Values estimated by a neural network:

Task: estimate the ML-r²SCAN+rVV10 result for Ge₄P₂IBr (R-3m).
Answer: conduction-band effective mass 0.25 m₀

Q: What does ML-r²SCAN with HSE06 band edges give for O vacancy in PtSO4 (C2/c) (remark: further charges may be stable)?
A: The (−1/0) acceptor level above the valence band is 2.6 eV.